formula  theory  remark  separation energy per unit area [J m-2]
bilayer of NiBr2  ML-r2SCAN+rVV10  this method failed a lab check  0.22